In place of calculations or measurements, all entries below give a machine-learned model's estimate of what the named method would yield. Some random noise has been added.

The ML-r2SCAN meta-GGA value of the interface segregation energy (lowest-energy interface site minus semiconductor bulk site) for interstitial hydrogen at the buried interface of VGe2 (CrSi2 type)-covered Si(110) (remark: an idealized interface) is about -1.3 eV.
What does ML-r2SCAN meta-GGA give for the relaxed adhesion energy (work per area to split the interface, minimized over which surface keeps the impurity) of the Ir(111)/CaSnO3(001) (orthorhombic perovskite structure) junction incorporating a sheet density of 9.0e14 oxygen atoms per cm² (remark: not checked against measurements)? 0.2 J/m2.
Entry for Ag(111) on Ti-ended Ti5Si3(10-11) (Mn5Si3 structure) with 11.5 atoms/nm² of chlorine between them (remark: this method has passed no lab check, and failed one on pairs that react): ML-r²SCAN+rVV10 relaxed adhesion energy (work per area to split the interface, minimized over which surface keeps the impurity) = 0.6 J/m2.
The entry for interstitial ruthenium held at a vacancy whose nearest neighbours include three Ga in diamond cubic Si (Fd-3m) records the ML-HSE06 hybrid DFT incremental binding energy (separate cluster and interstitial minus the combined complex, all neutral) as 2.2 eV.
For the complex binding energy for neutral defects (positive if bound) for the Y$_{\mathrm{Si}}$–C$_{\mathrm{Ge}}$ pair in zincblende GeSi (atomically ordered alloy), the ML-HSE06 hybrid DFT value is 1.6 eV.
System: interstitial N next to interstitial Pt in zinc-blende SiGe (F-43m, an ordered alloy); functional: ML-HSE06 hybrid DFT; pair binding energy for neutral pair from neutral constituents (positive = bound): 2.0 eV.
The complex binding energy (energy cost of separating the pair) for neutral pair from neutral constituents for a complex of a silicon vacancy and magnesium on a lattice site in Si, according to ML-HSE06 hybrid DFT, is 2.51 eV.
ML-r²SCAN+rVV10 puts the relaxed interfacial work of separation for K(110)/WSi2(001) (molybdenum disilicide structure) with hydrogen impurities at 5.7e14 cm⁻² between film and substrate (remark: this method has passed no lab check, and failed one on pairs that react) at about 1.31 J/m2.
The ML-HSE06 hybrid DFT number for the association energy (positive = bound) for neutral pair from neutral constituents of phosphorus at the silicon position next to lithium at the silicon position in zinc blende Si0.5Ge0.5 (ordered arrangement of the alloy atoms) is 1.4 eV.
In the ML-r2SCAN meta-GGA description of the ruthenium interstitial at the boundary between Si(100) and a film of PtIn2 (remark: an idealized interface), the interface segregation energy (lowest-energy interface site minus semiconductor bulk site) is about -2.0 eV.
The ML-r2SCAN meta-GGA interface segregation energy (referenced to the dopant inside the semiconductor, negative if the best interface site attracts it) for an interface between Ca and SiGe(100) containing the sulfur-on-Si substitution (remark: an idealized interface) is -3.2 eV.
With ML-HSE06 hybrid DFT, the interstitial trapping energy (energy before capture minus energy after, neutral charge states throughout) for the tungsten interstitial held at the vacancy-dopant cluster B2V in diamond-cubic Ge (Fd-3m) is 4.86 eV.
Applied to the (Cd(Si)–Wᵢ) defect complex in zinc-blende SiGe (chemically ordered alloy), ML-HSE06 hybrid DFT gives the complex binding energy (isolated defects minus complex) for neutral defects as 1.72 eV.
With exchange and correlation described by ML-r²SCAN+rVV10, the relaxed separation energy per unit area for Ga(010) on NiSi2(110) (fluorite structure) with titanium at 4.9 atoms per nm² where the two meet (remark: this method has passed no lab check, and failed one on pairs that react) is about 2.3 J/m2.
Using ML-r²SCAN+rVV10, we find that the interfacial work of separation (both surfaces relaxed, impurity retained by the one that binds it more strongly) for the Ir(001)/Al2O3(100) (β-gallia structure) junction incorporating a sheet density of 4.6e14 fluorine atoms per cm² (remark: this method failed a lab check: a work of adhesion's change between two substrates) is 0.8 J/m2.
Using ML-r²SCAN+rVV10, we find that the relaxed work of separation for an overlayer of Rh(111) on Sr2TiO4(001) (K2NiF4 structure) with 0.54 ML of sulfur at the buried interface (remark: this method failed a lab check: a work of adhesion's change between two substrates) is 0.5 J/m2.
